Q: What does ML-r2SCAN+rVV10 with HSE06 band edges give for TaN(10-10) (P-6m2) on top of Au2O3(010) (remark: this method failed a lab check)?
A: The electron barrier is 1.1 eV.

Q: What does an ML model of a learned potential give for amorphous Se0.32Ga0.26Ge0.24Si0.18?
A: The density is 4.5 g/cm³.

Q: What does ML-r2SCAN meta-GGA give for a-ZrO2 covered by crystalline NbFeC2 (remark: a learned potential made the glass)?
A: The unrelaxed work of separation is 1.6 J/m².

Q: What does ML-HSE06 hybrid DFT give for In6Ti4Se17 (space group P312)?
A: The predicted band gap is 1.0 eV.

Q: What does ML-r2SCAN meta-GGA give for a neutral missing cadmium atom in Cd1 Cs1 P1 (space group Cmcm) (Cd-rich limit)?
A: The formation energy is 1.6 eV.

Q: What does ML-r2SCAN+rVV10 give for amorphous Te0.31Si0.25Sb0.23Ge0.21 (remark: a learned potential made the glass)?
A: The density is 5.0 g/cm³.

Task: estimate the ML-HSE06 hybrid DFT result for MgZnGeO3F2 (space group Cc).
Answer: predicted band gap 4.8 eV

Task: estimate the ML-HSE06 hybrid DFT result for K7Na5Y4I24 (space group P21/c).
Answer: predicted band gap 4.0 eV

Q: What does ML-r2SCAN meta-GGA give for Os3 P2 S7 Ta2 (space group P2_1)?
A: The bulk modulus is 137 GPa.

Task: estimate the ML-r2SCAN meta-GGA result for the (001) surface of Au3 In3 Sr1 (space group Pmmn).
Answer: work function 3.8 eV

Task: estimate the ML-r2SCAN with hybrid band edges result for amorphous La0.5Si0.5O1.27N0.32 on SiGe (remark: a learned potential made the glass; this method failed a lab check).
Answer: electron barrier 2.4 eV

Q: What does ML-r2SCAN meta-GGA give for Be2 F3 Gd1 O6 Si2 (space group Pbcn) (at a temperature of 300 K)?
A: The isotopically pure lattice thermal conductivity is 5 W/(m K).

Q: What does ML-HSE06 hybrid DFT give for the (100) surface of LiCuUS3 (space group Cmcm) (from the bulk band edges)?
A: The ionization energy is 5.7 eV.

Q: What does ML-r2SCAN+rVV10 give for Al4 As4 Se1 Zn1 (space group Pmn2_1) (temperature: 300)?
A: The mean lattice thermal conductivity with one isotope of each element at 300 K by the Boltzmann equation in r2SCAN is 22 W/(m K).

Task: estimate the ML-r2SCAN+rVV10 result for amorphous silicon magnesium lead aluminum oxynitride (Si0.43Mg0.27Pb0.16Al0.14O1.091N0.273) (remark: a learned potential made the glass).
Answer: formation energy -2.5 eV/atom

Q: What does ML-r2SCAN meta-GGA give for a-ZrO2 covered by crystalline MoTiN2, with 4.5 O/nm² at the interface (remark: a learned potential made the glass; this method failed a lab check)?
A: The effective work function is 5.0 eV.